However they are worded, all statements below give machine-learned estimates of the named method's results, not calculations or measurements. Some random noise has been added.

Here the segregation energy per dopant atom for the ScCu₂Ga/germanium(100) heterointerface hosting one C atom in place of a host Ge atom (remark: an idealized interface) is given by ML-predicted r2SCAN meta-GGA as -1.5 eV.
According to ML-predicted r2SCAN meta-GGA, the segregation energy per dopant atom for the Mn_i defect where terbium(III) oxide meets silicon(100) (remark: an idealized interface; a learned potential made the glass) equals -0.6 eV.
We consider a single C interstitial at the buried interface of Hf₀.₇Ga₀.₃O₁.₈₅-covered SiGe₃(001) (remark: an idealized interface; a learned potential made the glass), for which the ML-predicted r2SCAN meta-GGA segregation energy (negative when the best interface site is more stable than a site inside the semiconductor) is about -0.5 eV.
This section concerns the As_Si substitutional defect at the interface of silicon(100) with an overlayer of ScRh₃ (remark: an idealized interface), whose solute segregation energy (energy with the dopant at its preferred interface site less that with it in the semiconductor) in ML-predicted r2SCAN meta-GGA is -0.67 eV.
Here the segregation energy per atom (most stable interface position minus a position inside the semiconductor) for an interface between Nb₃Rh and silicon(100) containing the Cr interstitial (remark: an idealized interface) is given by ML-predicted r2SCAN meta-GGA as -1.93 eV.
